Learned estimates of DFT results for materials that may not exist (not calculations)

compound  space group  system  method  remark  result
Si0.375Ge0.625/Al0.875Ga0.125P0.6875Sb0.3125 on AlAs0.1875P0.8125(001)  -  -  ML-HSE06 + SOC  this method failed a lab check  hole barrier from the first layer into the second 0.36 eV
(20-1) Ge2WO5 surface  #4  -  ML-DFT (r2SCAN)  -  surface energy 0.20 J/m²
Ba3Ge2P4  #14  -  ML-r2SCAN+rVV10  -  electron effective mass 0.61 electron masses
V3Tc on top of a-SiO2  -  -  ML-DFT (r2SCAN)  a learned potential made the glass; this method failed a lab check  effective work function 3.99 eV
(20-23) CaNi2Ge surface  #194  -  ML-RPBE  -  adsorption energy of CO by RPBE -1.69 eV
Mo2OBr8  #12  -  ML-hybrid DFT (HSE06)  -  predicted band gap 0.24 eV
(101) KSr2Mg2S2F5 surface  #139  from the bulk band edges  ML-hybrid DFT (HSE06)  -  ionization energy 4.84 eV
Zn0.875Mg0.125O/AlN heterostructure grown on ZnO(0001)  -  -  ML-HSE06 + SOC  this method failed a lab check  hole barrier from the first layer into the second 0.36 eV
Na2ScBiP4S8  Pnna  -  ML-r2SCAN+rVV10  -  shear modulus 14.5 GPa
Y6Sb3Se2Mo  #12  -  ML-r2SCAN+rVV10  -  plasma frequency 2.20 eV
Pd3Au on top of a-Al2O3  -  -  ML-DFT (r2SCAN)  a learned potential made the glass  unrelaxed work of separation 0.91 J/m²
CuFeP2O7  P1  -  ML-DFT (r2SCAN)  without LO-TO splitting  highest zone-center phonon 1138 cm⁻¹
amorphous Sb28Ge9Se57Te6  -  -  ML-r2SCAN+rVV10  a learned potential made the glass  formation energy -0.17 eV/atom
BaO  #225  Br incorporated on the O sublattice, under the most favorable growth conditions for the defect  ML-r2SCAN with HSE06 band edges  further charges may be stable  formation energy with Fermi level in mid gap 0.01 eV
amorphous SiO2/HfO2 interface modified by an oxide layer of 75 at.% V and 25 at.% Ce on a cation basis  -  -  ML-DFT (r2SCAN)  a learned potential made the glass; this method failed a lab check; the HfO2 is largely crystalline  threshold shift -0.356 V
Y3Ag2Bi3Pd  #216  -  ML-r2SCAN, quasi-harmonic to first order  -  mean linear thermal expansion at 300 K by r2SCAN 13.6 10⁻⁶/K
Ag  #194  isolated Sc impurity  ML-DFT (r2SCAN)  -  heat of solution from its element -0.44 eV
AgHg3SbO6  #167  -  ML-DFT (r2SCAN)  without LO-TO splitting  highest zone-center phonon 687 cm⁻¹
a-ScPO4 on top of 4H-SiC  -  -  ML-r2SCAN with hybrid band edges  a learned potential made the glass; this method failed a lab check  electron barrier 2.59 eV
Au (111)/Ba2ZnBi2 (010)  -  -  ML-r2SCAN+rVV10  this method failed a lab check  work of separation 1.25 J/m²
CaSi on GaN(000-1)  -  -  ML-DFT (r2SCAN)  -  interface energy 0.87 J/m²
HgC6As  #143  -  ML-DFT (PBEsol)  -  phonon-limited resistivity at 300 K 10.0 μΩ cm
titanium-lanthanum-niobium glass (80 at.% Ti, 12 at.% La and 8 at.% Nb)  -  -  ML-DFT (r2SCAN)  a learned potential made the glass; the modulus is about 15% above a fully relaxed glass's  Young's modulus 65 GPa
Rb3AlO3  #38  at a temperature of 300 K  ML-r2SCAN+rVV10  -  isotopically pure lattice thermal conductivity 1.12 W/(m K)